{"compound": "C12H8Cl6O2", "space_group": "#2", "method": "ML-r2SCAN", "electron effective mass [m_e]": 5}
{"compound": "Cr2AlGd3Sb3O18", "space_group": "#163", "method": "ML-r²SCAN+U", "electron effective mass [m_e]": 8}
{"compound": "SrSi(PO4)2", "space_group": "C2/m", "method": "ML-r2SCAN", "static relative permittivity": 9}
{"compound": "lead vanadium nitride (PbVN7)", "space_group": "#11", "method": "ML-r2SCAN", "estimated band gap E_g [eV]": 0.9}
{"compound": "Sc4MoN4", "space_group": "I4/m", "method": "ML-HSE06", "estimated band gap E_g [eV]": 0.0}
{"compound": "Ge2YSbO6", "space_group": "Fm-3m", "method": "ML-HSE06", "estimated band gap E_g [eV]": 2.8}
{"compound": "Be4B on AlAs(110)", "method": "ML-r2SCAN", "specific interfacial energy [J m⁻²]": 1.6}
{"compound": "MgAl3 intermetallic", "space_group": "#166", "method": "ML-r2SCAN", "intraband plasma frequency [eV]": 8.4}
{"compound": "Zr2NiZn6 intermetallic", "space_group": "#164", "method": "ML-r2SCAN", "intraband plasma frequency [eV]": 3.8}
{"compound": "Ta2Hf4CsTe2Se2", "space_group": "#5", "method": "ML-r²SCAN+rVV10", "shear modulus [GPa]": 31}
{"compound": "LaSn3 contact on GaAs(001)", "method": "ML-r²SCAN with HSE06 band edges", "remark": "this method failed a lab check", "barrier height Φ_Bn [eV]": 0.4}
{"compound": "Pm-3n Nb3Te(111) on P63/mmc BN(0001)", "method": "ML-r²SCAN+rVV10", "remark": "this method failed a lab check", "work of separation [J m⁻²]": 0.6}
{"compound": "lanthanum titanium oxide (La4TiO8)", "space_group": "#25", "system": "La and Ti on each other's sites, charge: 0", "method": "ML-r2SCAN", "swap energy ΔE_swap for two nearby atoms [eV]": 2.1}
{"compound": "monolayer ZrNCl on Sb(0001)", "method": "ML-r²SCAN+rVV10 with HSE06 band edges", "remark": "this method failed a lab check", "barrier height Φ_Bn [eV]": 0.2}
{"compound": "amorphous W-B-Si alloy (15 at.% B and 7 at.% Si, balance W)", "method": "ML-r2SCAN", "remark": "a learned potential made the glass", "mass per unit volume [g/cm3]": 16.6}
{"compound": "monolayer TiS3 on Pd(100)", "method": "ML-r²SCAN+rVV10 with HSE06 band edges", "remark": "this method failed a lab check", "barrier height Φ_Bn [eV]": 0.3}